Machine-learning estimates, not calculations

## Co2FeSi(100)/tetragonal YSi2(101) interface
estimated r2SCAN+rVV10 results
W_sep: 3.9 J/m²

## β-Co(111)/BiOI(001) interface
estimated r2SCAN+rVV10 results
remark: this method failed a lab check: work of separation
W_sep: 0.6 J/m²

## NbC(100)/Ta2C(0001) interface
estimated r2SCAN+rVV10 results
W_sep: 4.3 J/m²

## Pt3Sn(111) on SiO2(110) (rutile structure)
estimated r2SCAN+rVV10 results
remark: this method failed a lab check: a work of adhesion's change between two substrates
W_sep: 0.6 J/m²

## HfB2(0001)/W2C(010) interface
estimated r2SCAN+rVV10 results
W_sep: 5.6 J/m²

## Rh(110)/CaF2(111) interface
estimated r2SCAN+rVV10 results
remark: this method failed a lab check: work of separation
W_sep: 0.6 J/m²

## Pt3Ge(101)/CuAlSe2(103) interface
estimated r2SCAN+rVV10 results
remark: this method failed a lab check: work of separation
W_sep: 1.6 J/m²

## Li(110)/Y2SiO5(001) interface
estimated r2SCAN+rVV10 results
remark: this method failed a lab check: a work of adhesion's change between two substrates
W_sep: 1.3 J/m²